Estimates, from a fitted model

Columns: ML-estimated formation enthalpy [eV/atom]; ML-estimated melting temperature [kelvins]; ML-estimated bulk modulus B [GPa]; ML-estimated total thermal conductivity [W m⁻¹ K⁻¹]
Sn₀.₃₆Al₀.₅₄Mg₀.₀₃Zn₀.₀₇, -0.03 713 61 21.5
RbNbBi₆O₁₂, -1.6 1254 63 0.82
CaO₆, -0.8 586 25 1.99
Ga₇H₅, 0.02 407 37 13.0
CaGa₄S₇, -1.2 1314 44 1.36
Na(CuTe)₂, -0.41 988 39 7.6
Co6.4Mo6.6 (space group R-3m), -0.03 1707 250 25.9
Cd3Cl8Cs2, -1.7 794 19 0.68
BiS₀.₃₆Se₀.₆₄I, -0.38 803 24 0.58
Sr₂LiI₅, -1.8 816 19 0.55
Rb₀.₀₄₅K₀.₇₀₅MgO₂, -2.1 1441 65 3.10
Sc₅C₃, -0.72 2166 110 9.0
NdInNi₂, -0.40 1374 80 18.8
Zn2CaNAs, -0.69 1519 90 3.91
TiNi₂Pt₇, -0.36 1717 250 29.3
Gd0.05La0.95CoO2.992 (space group R-3c), -2.6 1997 150 4.52
Ag₃Sn₂, -0.02 710 71 40.2
TiBi₂, -0.27 1079 77 3.44
NaTi₃, 0.08 1220 55 17.6
Sb₂Zn (space group Fddd), -0.11 791 46 3.63
Na2BrF5, -1.9 549 22 1.02
YbNi (space group Cmcm), -0.33 1167 72 24.8
trisilver arsenide, 0.03 915 90 20.9
NaGaF4, -3.0 960 51 3.68